Machine-learned estimates follow: all values approximate what the named method would give, and none is a calculation or measurement. Some random noise has been added.

In the surrogate r2SCAN description of Mg substituting for Si at an interface site in the a-CaO/Si (001) stack (remark: an idealized interface; a learned potential made the glass), the solute segregation energy (energy with the dopant at its preferred interface site less that with it in the semiconductor) is -0.6 eV.
The surrogate r2SCAN relaxed separation energy per unit area for Sb (0001) on CuAl2-type Ta2Si (101) with 3.1 atoms of H per square nanometre trapped beneath the film (remark: not checked against measurements) is 1.5 J/m2.
With the surrogate HSE06 functional, the complex binding energy for neutral pair from neutral constituents (isolated defects minus complex) for silver incorporated on the silicon sublattice complexed with arsenic incorporated on the germanium sublattice in zinc blende Si$_{0.5}$Ge$_{0.5}$ (modeled as an ordered alloy) works out to 1.7 eV.
With surrogate r2SCAN, the relaxed adhesion energy (work per area to split the interface, minimized over which surface keeps the impurity) for MoSi-terminated A15-type Mo3Si (001) covered first with 5.1e14 atoms/cm² of Cl and then with In (101) (remark: not checked against measurements) is 0.6 J/m2.
The interfacial dopant segregation energy for Zr at an interstitial site at the boundary between SiGe3 (001) and a film of a-Ta0.8Zr0.2O2.4 (remark: an idealized interface; a learned potential made the glass), according to surrogate r2SCAN, is about -2.8 eV.
In the surrogate HSE06 description of the oxygen–palladium complex (O_S–Pd_Mo) in molybdenite (molybdenum disulfide) (P63/mmc, hexagonal), the binding energy of the complex for neutral pair from neutral constituents (> 0 is attractive) is -0.1 eV.
If surrogate HSE06 is used for the Ba_{Si}–Ag_{i} complex in zinc-blende Si0.5Ge0.5 (an ordered alloy), the resulting binding energy Eb for neutral defects (positive means attraction) is 2.8 eV.
The work of separation (relaxed, with the impurity staying on whichever surface gives the lower energy) that surrogate r2SCAN assigns to the Cu (001)/TiSi-terminated Mn5Si3-type Ti5Si3 (0001) stack with 5.2 atoms/nm² of N between the layers (remark: not checked against measurements) is about 2.03 J/m2.
Applied to the Rh (001)-on-spinel-type ZnGa2O4 (001) interface carrying 8.7 atoms/nm² of O (remark: this method failed a lab check: a work of adhesion's change between two substrates), surrogate r²SCAN+rVV10 gives the interfacial work of separation as about 0.8 J/m2.
Estimated binding energy of the added interstitial for the Pt interstitial trapped by a monovacancy with one B substituted in its first shell in diamond-cubic Ge (Fd-3m, no. 227) (remark: all defects neutral) (surrogate HSE06): 4.5 eV.
Estimated relaxed work of separation (cost per unit area of detaching the film, with the impurity on the more favourable face) for the Pt (111)/B-terminated rhenium diboride-type ReB2 (0001) interface after the addition of 7.9e14 Cl atoms per square centimetre (remark: this method has passed no lab check, and failed one on pairs that react) (surrogate r²SCAN+rVV10): about 0.6 J/m2.
The surrogate HSE06 interstitial trapping energy (energy before capture minus energy after, neutral charge states throughout) for diamond cubic silicon containing one Ag atom in an interstitial position attached to a single Bi2V defect is 2.7 eV.
